interface between La₀.₇Nb₀.₃O₁.₈ and GaN by ML-r2SCAN with hybrid band edges (remark: a learned potential made the glass; this method failed a lab check) → conduction-band offset ΔEc (La₀.₇Nb₀.₃O₁.₈ minus GaN) 1.59 eV
interface between N₂Zn₂O₇ and SiGe₃ by ML-r2SCAN with hybrid band edges (remark: a learned potential made the glass; this method failed a lab check) → conduction-band offset ΔEc (N₂Zn₂O₇ minus SiGe₃) 1.89 eV
amorphous P0.8Hf0.2O2.4 on 4H-SiC by ML-r2SCAN with hybrid band edges (remark: a learned potential made the glass; this method failed a lab check) → conduction-band offset ΔEc (P₀.₈Hf₀.₂O₂.₄ minus 4H-SiC) 4.10 eV
interface between B₀.₈Dy₀.₂O₁.₅ and GaN by ML-r2SCAN with hybrid band edges (remark: a learned potential made the glass; this method failed a lab check; 4f levels left out) → conduction-band offset ΔEc (B₀.₈Dy₀.₂O₁.₅ minus GaN) 3.79 eV
amorphous Ga0.6Ti0.4O1.7 on 4H-SiC by ML-r2SCAN with hybrid band edges (remark: a learned potential made the glass; this method failed a lab check) → conduction-band offset ΔEc (Ga₀.₆Ti₀.₄O₁.₇ minus 4H-SiC) 0.00 eV
interface between TiO₁.₂₂N₀.₅₂ and SiGe by ML-r2SCAN with hybrid band edges (remark: a learned potential made the glass; this method failed a lab check) → conduction-band offset ΔEc (Ti₁O₁.₂₂N₀.₅₂ minus SiGe) 0.17 eV
interface between Ti₀.₈Al₀.₂O₁.₉ and GaSb by ML-r2SCAN with hybrid band edges (remark: a learned potential made the glass; this method failed a lab check) → conduction-band offset ΔEc (Ti₀.₈Al₀.₂O₁.₉ minus GaSb) 0.90 eV
interface between Mg₀.₆Ti₀.₄O₁.₄ and 1L MoS₂ by ML-r2SCAN with hybrid band edges (remark: a learned potential made the glass; this method failed a lab check) → conduction-band offset ΔEc (Mg₀.₆Ti₀.₄O₁.₄ minus MoS₂) 2.24 eV
interface between La₀.₆Si₀.₄O₁.₇ and InP by ML-r2SCAN with hybrid band edges (remark: a learned potential made the glass; this method failed a lab check) → conduction-band offset ΔEc (La₀.₆Si₀.₄O₁.₇ minus InP) 3.17 eV
interface between Hf₀.₅Zr₀.₅O₁.₄₅N₀.₃₆ and GaN by ML-r2SCAN with hybrid band edges (remark: a learned potential made the glass; this method failed a lab check) → conduction-band offset ΔEc (Hf₀.₅Zr₀.₅O₁.₄₅N₀.₃₆ minus GaN) 1.01 eV
interface between Hf₀.₅Sc₀.₅O₁.₂₇N₀.₃₂ and InGaAs₂ by ML-r2SCAN with hybrid band edges (remark: a learned potential made the glass; this method failed a lab check) → conduction-band offset ΔEc (Hf₀.₅Sc₀.₅O₁.₂₇N₀.₃₂ minus InGaAs₂) 2.41 eV
interface between Hf₀.₈Ba₀.₂O₁.₁N₀.₄₇ and GaN by ML-r2SCAN with hybrid band edges (remark: a learned potential made the glass; this method failed a lab check) → conduction-band offset ΔEc (Hf₀.₈Ba₀.₂O₁.₁N₀.₄₇ minus GaN) 1.41 eV
amorphous Sc0.8Zr0.2O1.16N0.29 on GaN by ML-r2SCAN with hybrid band edges (remark: a learned potential made the glass; this method failed a lab check) → conduction-band offset ΔEc (Sc₀.₈Zr₀.₂O₁.₁₆N₀.₂₉ minus GaN) 1.20 eV
interface between La₀.₅Sm₀.₅O₁.₀₉N₀.₂₇ and Ge by ML-r2SCAN with hybrid band edges (remark: a learned potential made the glass; this method failed a lab check; 4f levels left out) → conduction-band offset ΔEc (La₀.₅Sm₀.₅O₁.₀₉N₀.₂₇ minus Ge) 1.76 eV
interface between Mg₀.₆Hf₀.₄O₁.₄ and GaN by ML-r2SCAN with hybrid band edges (remark: a learned potential made the glass; this method failed a lab check) → conduction-band offset ΔEc (Mg₀.₆Hf₀.₄O₁.₄ minus GaN) 1.58 eV
amorphous Y0.6Ta0.4O1.9 on InGaAs2 by ML-r2SCAN with hybrid band edges (remark: a learned potential made the glass; this method failed a lab check) → conduction-band offset ΔEc (Y₀.₆Ta₀.₄O₁.₉ minus InGaAs₂) 2.60 eV